# A fitted model's guesses

With ML-r2SCAN with HSE06 band edges, we obtain for RuB2 on 6H-SiC(0001) (remark: this method failed a lab check) an electron barrier of 1.32 eV. Calculations on a Ru2P/ZnS(001) Schottky contact with ML-r2SCAN with HSE06 band edges (remark: this method failed a lab check) yield an electron barrier of 1.42 eV. With ML-r2SCAN with HSE06 band edges, we obtain for Y2C on GaN(0001) (remark: this method failed a lab check) an electron barrier of 0.87 eV. With ML-r2SCAN with HSE06 band edges, we obtain for a NiP3/6H-SiC(0001) Schottky contact (remark: this method failed a lab check) an electron barrier of 0.48 eV. With ML-r2SCAN with HSE06 band edges, we obtain for Rh2Sb on Ga2AsSb(001) (remark: this method failed a lab check) an electron barrier of 0.21 eV. With ML-r2SCAN with HSE06 band edges, we obtain for a TaB2/AlN(000-1) Schottky contact (remark: this method failed a lab check) an electron barrier of 2.46 eV. Calculations on a MoP/c-BN(001) Schottky contact with ML-r2SCAN with HSE06 band edges (remark: this method failed a lab check) yield an electron barrier of 2.97 eV. Calculations on a Mo3Os/ZnO(000-1) Schottky contact with ML-r2SCAN with HSE06 band edges (remark: this method failed a lab check) yield an electron barrier of 0.15 eV. With ML-r2SCAN with HSE06 band edges, we obtain for MoPt2Si3 on Ge(111) (remark: this method failed a lab check) an electron barrier of 0.69 eV. Calculations on Ti3Ga on β-Ga2O3(-201) with ML-r2SCAN with HSE06 band edges (remark: this method failed a lab check) yield an electron barrier of -0.32 eV. Calculations on a LaRu2/H-terminated diamond(110) Schottky contact with ML-r2SCAN with HSE06 band edges (remark: this method failed a lab check) yield an electron barrier of 3.64 eV. Calculations on a Nb3Rh/Cd2SeTe(001) Schottky contact with ML-r2SCAN with HSE06 band edges (remark: this method failed a lab check) yield an electron barrier of 0.05 eV.